About these data: all values are estimated by a machine-learned model of the named method and are neither calculated nor measured. Some random noise has been added.

The ML-r2SCAN value of the work of separation (relaxed separated slabs minus the joined interface, per unit area, with the impurity on its preferred side) for a film of Cu(001) on HfO2(110) (polar orthorhombic hafnia structure) with 9.6 F atoms per square nanometre at the interface (remark: not checked against measurements) is 1.2 J/m².
Note on the Cr(110)-on-NiGe(210) (MnP structure) interface carrying 4.0 atoms of S per square nanometre (remark: not checked against measurements): relaxed separation work with ML-r2SCAN is about 1.5 J/m2.
As for LaScO3(100) (orthorhombic perovskite structure) covered first with 12.0 atoms/nm² of F and then with NiAl(110) (remark: this method failed a lab check: a work of adhesion's change between two substrates), the relaxed work of separation with ML-r2SCAN+rVV10 comes out at about 1.92 J/m2.
For the relaxed work of separation (impurity left on the energetically preferred surface) of the Ni(001)/Mg-ended KMgF3(001) (cubic perovskite structure) boundary decorated with Al at 5.1 atoms per nm² (remark: this method failed a lab check: a work of adhesion's change between two substrates), ML-r2SCAN+rVV10 yields 1.0 J/m2.
Our ML-r2SCAN+rVV10 estimate of the impurity-modified work of separation for the Be(0001)/B-ended NbB2(0001) (aluminium diboride structure) interface with 0.62 ML of H (remark: this method has passed no lab check, and failed one on pairs that react) is 0.6 J/m2.
ML-r2SCAN predicts the interfacial work of separation (both surfaces relaxed, impurity retained by the one that binds it more strongly) for a film of In(101) on B-ended MgB2(0001) (aluminium diboride structure) with an amount of Zr equivalent to 0.75 ML at the interface (remark: not checked against measurements) to be 2.53 J/m².
